These calculated values have been blurred a little, so none is exact

Crystal & System & Theory & Remark & Result \\
\hline
rutile TiO2 & 1NN complex of a single Nb atom replacing Ti with Ga on the Ti sublattice & approximate HSE06 & sensitive to the host's soft mode & transition level above valence band (0/-1) 3.23 eV \\
Hf0.5Zr0.5O2 in hafnia's polar orthorhombic form, with Hf and Zr in alternate (001) planes & one C atom in place of a host O atom directly beside one La atom in place of a host Zr atom & approximate HSE06 & the host may rearrange around C_O–La_Zr(+5); C_O–La_Zr(+5) may not be converged; the host may rearrange around C_O–La_Zr(+3) & location of ε(+5/+3) above the valence band edge 2.35 eV \\